Estimates, from a fitted model

# ML-estimated energy gap [electronvolts]; ML-estimated volume per atom V₀ [Å^3]; ML-estimated bulk modulus [GPa]; ML-estimated Debye characteristic temperature [K]
Sr2Ti0.02V2.98Si5S18: 1.7, 21.7, 37.6, 288
PrSb3HIO6: 2.7, 17.87, 40.0, 226
Ta2Ni0.8Pd0.2S6: 0.55, 19.01, 52, 257
AlGa3Co2C4N8: 3.3, 14.34, 80, 418
InSb0.15As0.85: 0.25, 28.8, 58, 238
CsYbBaS3: 2.8, 30.2, 36.5, 200
Cs0.9Rb0.1GaS2: 3.8, 29.6, 23.8, 185
La4CrBiSe9: 0.77, 26.1, 59, 219